In₀.₃₁₂₅Al₀.₃₁₂₅Ga₀.₃₇₅As₀.₃₁₂₅Sb₀.₆₈₇₅/InAs heterojunction on GaSb(001)
functional: ML-HSE06 + SOC
remark: this method failed a lab check
valence band offset (In₀.₃₁₂₅Al₀.₃₁₂₅Ga₀.₃₇₅As₀.₃₁₂₅Sb₀.₆₈₇₅ relative to InAs): 0.34 eV

(10-10) hexagonal Ag1 Bi1 O2 surface (P6₃/mmc, no. 194)
functional: ML-r2SCAN
ionization potential (IP): 4.75 eV

amorphous Hf36Si29Zr28La7 oxide
functional: ML-r2SCAN+rVV10
remark: a learned potential made the glass
formation energy per atom: -3.48 eV/atom

Mg(0001) contact to 1L BiOI
functional: ML-r2SCAN+rVV10
unrelaxed interfacial cleavage energy: 0.25 J m⁻²

PbGe15O32 (C2)
functional: ML-r2SCAN
CBM effective mass: 0.31 m_0

P-3m1 Ba5Ta4O15(0001) on I-42d MgGeP2(001)
functional: ML-r2SCAN+rVV10
remark: this method failed a lab check
work of separation (WoS): 0.63 J m⁻²

BaSnO₃(100) with a Ti₃AlC₂(0001) overlayer
functional: ML-r2SCAN+rVV10
remark: this method failed a lab check
work of separation (WoS): 4.31 J m⁻²

cubic Ba1 F7 Ta1 (Pa-3, no. 205), W_Ta center
functional: ML-HSE06
remark: further charges may be stable
acceptor ionization energy (0/−1): 6.14 eV

monoclinic In1 N8 Sc8 Se1 Ta2 (Cm, no. 8)
functional: ML-r2SCAN
G-modulus: 119 GPa

tetragonal Al2 In1 Mg8 Ni2 (P4/nmm, no. 129)
functional: ML-r2SCAN
G-modulus: 31.6 GPa

cubic Au1 Pd7 (Fm-3m, no. 225)
functional: ML-r2SCAN
K0: 180 GPa

Ir(100) contact to 1L HfS₂
functional: ML-r2SCAN+rVV10
unrelaxed interfacial cleavage energy: 2.03 J m⁻²